1. amorphous 55.2HfO2–22.7Nb2O5–16GeO2–6.1SiO2 (mol%): ML-r²SCAN+rVV10 (remark: a learned potential made the glass) formation energy -3.08 eV atom⁻¹
2. amorphous Zr55Pt23W17Cu5: ML-r2SCAN meta-GGA (remark: a learned potential made the glass) formation energy -0.34 eV atom⁻¹